Estimates, from a fitted model

For each compound: ML-estimated thermal conductivity [W/(m K)]; ML-estimated bulk modulus B [gigapascals]; ML-estimated volume per atom [Å³]; ML-estimated rigidity modulus [GPa]
Tl9CeSe6, 0.414 28 29.6 12.8
tetragonal La₀.₈Y₀.₂AsO₄ (I4₁/amd), 4.68 130 13.86 49.4
LaCrSe2O, 1.97 90 18.91 42.3
ErMn₄B₃O₁₀, 2.61 140 10.79 53
Cs3Bi2I6Cl0.04Br2.96 (P-3m1), 0.201 12 44.0 6.7
Fe0.9Mn0.1I2, 1.17 19 33.1 9.3
BeAl₁.₉₈Cr₀.₀₂O₄, 28.6 240 8.17 160
ZnSnP₁.₇₁As₀.₂₉, 3.53 69 22.9 38.6
ZnGeP₀.₅₄As₁.₄₆, 5.6 73 21.8 42.5
EuAl2Si3Ge5, 9.2 76 20.3 43.5
cubic Al₀.₈In₀.₂As (F4̄3m), 13.3 71 23.6 39.1
In₀.₇₉Fe₀.₂₁N, 18.7 150 13.64 63
trigonal SrMg₂Bi₂ (P3̄m1), 3.72 36 31.6 24.5
cubic Cd₂Si (Fm3̄m), 10.5 63 21.9 32.8
Rb₃Lu₂V₃H₂O₁₃, 1.73 48 15.24 24.8
CoH₅C₃BrO₅, 1.74 19 11.46 11.8
SbSe2, 1.35 30 26.8 14.4
Rb0.049Li0.931MnO2, 3.99 110 9.50 70
LiYS₂, 3.29 50 20.5 30.9
RbY₀.₉₉Er₀.₀₁Cl₄, 1.06 19 30.9 8.3
KMgBr₃, 0.84 21 29.1 11.1
TbSbSe₂O, 1.54 63 22.2 28.6
trigonal Ca(HS)₂ (P3̄m1), 7.2 21 18.44 11.8
Ga₄PbO₇, 3.60 90 13.96 36.3
MgZrSb, 14.3 73 22.5 43.8
Li₃As₀.₁Sb₀.₉S₃, 1.10 27 19.73 14.3
Sr₄OSe₃, 3.32 52 27.0 29.7
H10RbY3, 3.80 43 12.57 32.1
Tm3ClO4, 5.3 100 15.82 47.0
NbCu₃Se₀.₀₈S₃.₉₂, 3.80 43 20.4 25.3
Ho4Si4WO17, 3.83 170 11.97 74
Fe₃(TaO)₂, 5.6 220 11.79 97